the GaAs/AlGaAs (81.25% Al) heterojunction (substrate: InP(001)) was studied in ML-HSE06 + SOC (remark: this method failed a lab check), where its CBO (Al0.8125Ga0.1875As − GaAs) equals 0.4 eV.
A (191) slab of orthorhombic ZrGa2Si (zirconium gallium silicide) (Cmcm) was studied in ML-r2SCAN, where its surface energy γ equals 1.1 J m⁻².
Within ML-r2SCAN, orthorhombic Ge1 In5 S5 Te1 Ti1 (Imma) is found to have an estimated VBM–CBM gap of 0.0 eV.
Within ML-r2SCAN, Ir3In on top of a-Al2O3 (remark: a learned potential made the glass; this method failed a lab check) is found to have an effective gate work function φm,eff of 4.4 eV.
the a-Ta0.9B0.1O2.4/ML MoS2 interface was studied in ML-r2SCAN with hybrid band edges (remark: a learned potential made the glass; this method failed a lab check), where its conduction band offset (Ta0.9B0.1O2.4 relative to MoS2) equals 1.1 eV.
CuSe2 on GaP(110) was studied in ML-r2SCAN with HSE06 band edges (remark: this method failed a lab check), where its barrier height ΦBn equals 1.3 eV.
Within ML-HSE06 + SOC, the In0.3125Al0.0625Ga0.625As0.8125Sb0.1875/Al0.5625Ga0.4375P0.375Sb0.625 heterojunction (substrate: GaSb(001)) (remark: this method failed a lab check) is found to have a VBO (In0.3125Al0.0625Ga0.625As0.8125Sb0.1875 − Al0.5625Ga0.4375P0.375Sb0.625) of 0.1 eV.
Re3Pt on top of a-HfSiO4 was studied in ML-r2SCAN (remark: a learned potential made the glass; this method failed a lab check), where its effective gate work function φm,eff equals 4.7 eV.
Ag(100) (Fm-3m)/ScF3(110) (Pm-3m), lattice match 3 was studied in ML-r2SCAN+rVV10 with HSE06 band edges (remark: this method failed a lab check), where its barrier height ΦBn equals 1.5 eV.
crystalline MoTaN2 on amorphous Al2O3 with 4.5 O/nm² between them was studied in ML-r2SCAN (remark: a learned potential made the glass), where its rigid work of separation equals 3.7 J m⁻².
Within ML-r2SCAN0, K2Ra2BaO4 (R-3m) is found to have an εs of 20.
Within ML-r2SCAN, hexagonal YTiC2 (yttrium titanium carbide) (P6_3/mmc) is found to have a shear modulus μ of 115 GPa.